Surrogate-model predictions

| compound | symmetry | case | method | result |
|---|---|---|---|---|
| monoclinic HfO$_{2}$ | P2$_{1}$/c, monoclinic | complex of phosphorus at the hafnium position and molybdenum at the hafnium position | ML-predicted HSE06 | pair binding energy (Mo$_{Hf}^{••}$ + P$_{Hf}^{•}$ → (Mo$_{Hf}$–P$_{Hf}$)$^{•••}$, positive means attraction) 0.31 eV |
| monoclinic ZrO$_{2}$ | P2$_{1}$/c, monoclinic | complex of yttrium at the zirconium position and barium at the zirconium position | surrogate HSE06 | pair binding energy (Ba$_{Zr}^{•}$ + Y$_{Zr}$′ → (Ba$_{Zr}$–Y$_{Zr}$)$^{×}$, positive means attraction) 0.44 eV |